Estimates, from a fitted model

# ML-estimated Debye temperature θ_D [kelvin]; ML-estimated bulk modulus B [GPa]; ML-estimated coefficient of thermal conductivity [W/mK]; ML-estimated highest phonon frequency [cm⁻¹]
Sc0.87Nb0.13Si3 (scandium niobium silicide) is 610 110 21 422
La0.08Eu0.92Si is 270 55 1.8 329
ZrTa2S6 is 250 48.5 8 388
In4CuO (indium copper oxide) is 190 60 30 283
Ni0.68Rh1.32P is 360 212 11 436
intermetallic Os0.9Fe0.1 is 450 387 64 234
OPd2 is 250 171 12 505
intermetallic NdNiMg is 230 54 13 249
Pd0.87In0.13 is 260 174 47 209
LaV2 is 180 68 7.0 274
Ag0.6Sn0.4 is 190 71 40 159
Li3TaFe2O6 (lithium tantalum iron oxide) is 480 124 2.2 746
Y3Co7H4O16 is 460 139 4.0 1624
Cr6VSi6 (chromium vanadium silicide) is 690 169 4.9 472
LaMn3Ru4O12 (Im-3) is 470 198 3.6 668
intermetallic Sc0.85Mn0.15 is 350 64 5.6 252
intermetallic Nb0.6Ru1.4 is 380 277 23 254
tetragonal DyFePO (P4/nmm) is 370 116 4.5 550
Re3Si5Y2 is 370 178 6.0 467
BaRhSi3 (barium rhodium silicide) is 350 85 18 367
VSi2Au2 is 260 150 13 418
YbGe6Mo6 is 440 178 6.5 330
Fe1.584In1.056GeO2 is 340 111 3.5 590
Al1.01Rh0.0495Co0.4455Ni0.495 is 530 170 34 380